Output of a DFT surrogate (not simulated directly):

Compound & Symmetry & Case & Theory & Result \\
\hline
rhombohedral Ba3TiO5 & R3c, No. 161 & neutral vacancy on the Ti sublattice, in the titanium-rich limit & ML-r2SCAN+U & formation energy 12.81 eV \\
orthorhombic Na2NiSnF8 & Cmmm, No. 65 & - & ML-r2SCAN+U+rVV10 & estimated band gap 4.37 eV \\